Estimated by a model fitted to DFT

ML-estimated r²SCAN+rVV10 predicts that V(110) on B-ended VB2(0001) (aluminium diboride structure) (remark: this method has passed no lab check, and failed one on pairs that react) has a W_sep of 6.7 J m-2.

ML-estimated r²SCAN+rVV10 gives the orthorhombic SrSn (010)/zircon-type zirconium silicate (110) interface (remark: this method failed a lab check: work of separation) a W_sep of 0.9 J m-2.

ML-estimated r²SCAN+rVV10 gives the hexagonal molybdenum diselenide (0001)/rhombohedral molybdenum disulfide (0001) interface a W_sep of 0.4 J m-2.

ML-estimated r²SCAN+rVV10 gives the hexagonal titanium (10-11)/rhombohedral HgIn (10-14) interface a W_sep of 2.7 J m-2.

ML-estimated r²SCAN+rVV10 gives the tetragonal VNi₃ (001)/cubic TaIr₃ (100) interface a W_sep of 5.8 J m-2.

ML-estimated r²SCAN+rVV10 predicts that the cubic cesium hexachloroplumbate(IV) (111)/cubic lead sulfide (111) interface has a W_sep of 0.4 J m-2.

ML-estimated r²SCAN+rVV10 predicts that the orthorhombic dimolybdenum carbide (111)/hexagonal palladium monotelluride (10-10) interface has a W_sep of 2.7 J m-2.

ML-estimated r²SCAN+rVV10 predicts that the bcc chromium (100)/WC-type molybdenum phosphide (10-10) interface has a W_sep of 3.7 J m-2.

ML-estimated r²SCAN+rVV10 gives the B2 HoRh (100)/orthorhombic diniobium carbide (100) interface a W_sep of 4.4 J m-2.

ML-estimated r²SCAN+rVV10 predicts that the orthorhombic Pt₂Ge₃ (100)/hexagonal tantalum diboride (0001) interface has a W_sep of 3.7 J m-2.

ML-estimated r²SCAN+rVV10 predicts that the trigonal Ti₆O (0001)/orthorhombic gadolinium aluminate (110) interface (remark: this method failed a lab check: work of separation) has a W_sep of 3 J m-2.

ML-estimated r²SCAN+rVV10 predicts that the tetragonal molybdenum disilicide (001)/orthorhombic titanium monosilicide (210) interface has a W_sep of 2.6 J m-2.